Surrogate-model predictions for real and hypothetical materials

ML-r²SCAN run on YPt₂Ga₂ (I4/mmm) finished: Debye temperature (Θ_D) = 197 K
ML-r²SCAN run on Sr₂NiSn₄Si₃ (P-4m2) finished: ρλ along the most favorable axis = 13.6 ×10⁻¹⁶ Ω m²